A machine-learned model estimated all of the following values to approximate the stated functional; they are not calculations or measurements. Some random noise has been added.

System: the Ni interstitial located at the Si(110)/NbB2 (AlB2 type) boundary (remark: an idealized interface); functional: estimated DFT-r2SCAN; energy of segregation (dopant at the optimal interface site minus dopant in the semiconductor): -2.09 eV.
With estimated DFT-HSE06, the binding energy (neutral pair from neutral constituents, positive = bound) for Se incorporated on the O sublattice adjacent to the Cl interstitial (Se_O–Cl_i) in rutile titanium(IV) oxide (P4_2/mnm, tetragonal) is 1.10 eV.
Our estimated DFT-r2SCAN estimate of the interface segregation energy for the VSi2/Ge(100) heterointerface hosting interstitial Fe (remark: an idealized interface) is -3.21 eV.
If estimated r2SCAN+rVV10 is used for an interface holding H at an areal density of 9.3 nm^-2 between Pd(001) and NbN(001) (remark: this method has passed no lab check, and failed one on pairs that react), the resulting interfacial work of separation is about 1.9 J m-2.
As for a complex of a substitutional iron dopant and the sodium interstitial (Fe_Si–Na_i) in diamond cubic Si, the pair binding energy (energy cost of separating the pair) for neutral pair from neutral constituents with estimated DFT-HSE06 comes out at 1.7 eV.
The entry for Rh(111)/baddeleyite-type ZrO2(-111) with F at 8.3 atoms per nm² between film and substrate (remark: not checked against measurements) records the estimated DFT-r2SCAN relaxed interfacial work of separation as 1.3 J m-2.
Q: What is the estimated DFT-r2SCAN relaxed separation work for TiAl(101) in contact with Ti2N(101) across an interface containing 12.3 atoms of N per square nanometre (remark: not checked against measurements)? A: about 3.4 J m-2.
For reference, the estimated r2SCAN+rVV10 work of separation (relaxed, with the impurity staying on whichever surface gives the lower energy) for the Tl(0001)/Zr-ended Zr2SnC(0001) boundary decorated with B at a coverage of 0.43 ML (remark: this method has passed no lab check, and failed one on pairs that react) is about 2.3 J m-2.
